Within ML-DFT (r2SCAN), Zr₄PaCrOs₂ [Cmcm, No. 63] is found to have a predicted band gap of 0.00 eV.
Within ML-DFT (r2SCAN), Lu₂Ge₂Se₅ [P3̄m1, No. 164] is found to have an electron effective mass m* of 0.38 m₀.
Within ML-r2SCAN+rVV10, a neutral Rh vacancy in TlRhGeSeS3 [R-3] (Rh-rich) is found to have a defect formation energy of 3.61 eV.
the junction between AlSb and Al₀.₁₂₅Ga₀.₈₇₅As₀.₁₈₇₅Sb₀.₈₁₂₅, coherently strained to (001)-oriented GaAs₀.₆₈₇₅Sb₀.₃₁₂₅ was studied in ML-HSE06 with spin–orbit coupling (remark: this method failed a lab check), where its VBM of the first layer relative to the second layer equals -0.23 eV.